Estimates for ideal, clean interfaces

With ML-predicted r2SCAN+rVV10, we obtain for cubic SrPd$_2$ (111) covered by cubic CoSi$_2$ (110) a work of separation W$_{sep}$ of 2.32 J m⁻².
Calculations on P-3m1 Ag2F(01-11) on P-3m1 SiTe2(0001) with ML-predicted r2SCAN+rVV10 yield a work of separation W$_{sep}$ of 0.9 J m⁻².
With ML-predicted r2SCAN+rVV10, we obtain for face-centered cubic Au (111) covered by hexagonal Pd$_2$Ge (11-21) a work of separation W$_{sep}$ of 2.38 J m⁻².
Calculations on orthorhombic CsCuO (010) covered by cubic Fe$_3$O$_4$ (111) with ML-predicted r2SCAN+rVV10 (remark: this method failed a lab check: work of separation) yield a work of separation W$_{sep}$ of 0.84 J m⁻².
With ML-predicted r2SCAN+rVV10, we obtain for orthorhombic AlGaN$_2$ (100) [wurtzite (11-20)] covered by orthorhombic perovskite GdGaO$_3$ (001) a work of separation W$_{sep}$ of 2.59 J m⁻².
Calculations on orthorhombic Ta$_3$S$_2$ (010) covered by cubic LuMg (100) with ML-predicted r2SCAN+rVV10 yield a work of separation W$_{sep}$ of 2.21 J m⁻².
With ML-predicted r2SCAN+rVV10, we obtain for the Pt (001)/anatase-type TiO$_2$ (101) interface (remark: this method failed a lab check: a work of adhesion's change between two substrates) a work of separation W$_{sep}$ of 0.92 J m⁻².
With ML-predicted r2SCAN+rVV10, we obtain for the Ag (001)/TiO2-ended BaTiO$_3$ (001) interface (remark: this method failed a lab check: a work of adhesion's change between two substrates) a work of separation W$_{sep}$ of 1 J m⁻².
With ML-predicted r2SCAN+rVV10, we obtain for orthorhombic HfSi$_2$ (001) covered by hexagonal close-packed Lu (0001) a work of separation W$_{sep}$ of 3.21 J m⁻².
With ML-predicted r2SCAN+rVV10, we obtain for tetragonal HfH$_2$ (101) covered by α-Co$_2$Si (001) a work of separation W$_{sep}$ of 3.04 J m⁻².
Calculations on cubic MgRh$_2$O$_4$ (100) covered by cubic SrMg (110) with ML-predicted r2SCAN+rVV10 (remark: this method failed a lab check: work of separation) yield a work of separation W$_{sep}$ of 4.65 J m⁻².
Calculations on face-centered cubic Rh (111) covered by tetragonal TiGa$_3$ (101) with ML-predicted r2SCAN+rVV10 yield a work of separation W$_{sep}$ of 4.37 J m⁻².
With ML-predicted r2SCAN+rVV10, we obtain for monoclinic ZnSiO$_3$ (010) covered by face-centered cubic Pd (111) (remark: this method failed a lab check: work of separation) a work of separation W$_{sep}$ of 0.84 J m⁻².
With ML-predicted r2SCAN+rVV10, we obtain for orthorhombic AlGaN$_2$ (100) [wurtzite (11-20)] covered by pyroxene-type BiGaO$_3$ (010) a work of separation W$_{sep}$ of 1.53 J m⁻².
Calculations on the Cu (111)/polar orthorhombic hafnia-type ZrO$_2$ (210) interface with ML-predicted r2SCAN+rVV10 (remark: this method failed a lab check: a work of adhesion's change between two substrates) yield a work of separation W$_{sep}$ of 1.12 J m⁻².
Calculations on tetragonal Ca$_4$Sb$_2$O (001) covered by orthorhombic Ca$_3$VN$_3$ (100) with ML-predicted r2SCAN+rVV10 yield a work of separation W$_{sep}$ of 0.87 J m⁻².
With ML-predicted r2SCAN+rVV10, we obtain for P4/mmm CuAu(110) on P6/mmm VB2(10-12) a work of separation W$_{sep}$ of 3.32 J m⁻².
Calculations on cubic LaRh$_2$ (110) covered by W5Si3-type V$_5$Si$_3$ (110) with ML-predicted r2SCAN+rVV10 yield a work of separation W$_{sep}$ of 4.18 J m⁻².
Calculations on NaCl-type GdSb (100) covered by α-Co$_2$Si (100) with ML-predicted r2SCAN+rVV10 yield a work of separation W$_{sep}$ of 2.73 J m⁻².
Calculations on α-CaF$_2$ (111) covered by cubic ZrIr$_3$ (100) with ML-predicted r2SCAN+rVV10 (remark: this method failed a lab check: work of separation) yield a work of separation W$_{sep}$ of 0.79 J m⁻².
With ML-predicted r2SCAN+rVV10, we obtain for cubic LuS (100) covered by cubic RuAl (100) a work of separation W$_{sep}$ of 3.35 J m⁻².
Calculations on tetragonal NbTe$_4$ (111) covered by δ-TaNi$_3$ (010) with ML-predicted r2SCAN+rVV10 yield a work of separation W$_{sep}$ of 3.06 J m⁻².
With ML-predicted r2SCAN+rVV10, we obtain for cubic Ge (110) covered by cubic CrN (100) a work of separation W$_{sep}$ of 0.98 J m⁻².
Calculations on cubic LaNi$_2$ (110) covered by TiAl3-type NbGa$_3$ (112) with ML-predicted r2SCAN+rVV10 yield a work of separation W$_{sep}$ of 2.96 J m⁻².